A fitted model's guesses for real and hypothetical materials.

When Pnma BiCuS2(001) on F-43m CdS(110) is calculated with ML-r2SCAN+rVV10 with HSE06 band edges, the conduction offset (film less substrate) is -0.26 eV. When Fm-3m ZrO2(110) on Ama2 Sr2SnO4(010) is calculated with ML-r2SCAN+rVV10 with HSE06 band edges, the conduction offset (film less substrate) is 0.79 eV.